Approximate values from a learned model for possibly hypothetical materials (not calculations).

melt-quenched amorphous Al<sub>30.8</sub>Na<sub>21.4</sub>O<sub>29.6</sub>N<sub>18.2</sub> was studied in ML-r2SCAN (remark: a learned potential made the glass), where its static dielectric constant equals 8.7.
Within ML-HSE06, tetragonal AgCs<sub>3</sub>Te(001) surface [#129] (from the bulk band edges) is found to have an ionization potential of 2.86 eV.